Surrogate-model predictions for possibly hypothetical materials (not first-principles results)

Calculations on the (213) surface of Rb4OBr2 in I4/mmm (from the bulk band edges) with ML-r²SCAN yield an ionization potential (IP) of 2.22 eV. Calculations on a Zn/In2AsP(110) Schottky junction with ML-r²SCAN yield an interface energy per unit area of 0.58 J/m2. With ML-r2SCAN+rVV10, we obtain for Bi2K2CsCl9 in P321 a mh* of 1.20 m_0. With ML-r²SCAN, we obtain for a ScZn12/GaN(000-1) Schottky junction an interface energy per unit area of 1.11 J/m2.